Estimates, from a fitted model

# ML-estimated thermal conductivity [W/(cm K)]; ML-estimated formation enthalpy [eV/atom]; ML-estimated melting point [K]
Cu3NbS3.3Se0.7 | 0.029, -0.69, 1386
Pt$_{0.25}$CN$_{0.75}$ (P6$_3$mc) | 0.075, 0.39, 588
F13 Na5 Sn2 | 0.026, -2.92, 978
selenium(IV) fluoride (SeF$_4$) | 0.013, -1.68, 250
Sc$_{1.18}$Yb$_{0.82}$Si$_2$O$_7$ | 0.051, -3.52, 2158
Br6 Ca4 O1 | 0.010, -2.54, 1039
Al2 Ba1 Mn1 S5 | 0.012, -1.59, 1445
LiY$_{0.7}$Lu$_{0.3}$F$_4$ | 0.043, -4.05, 1121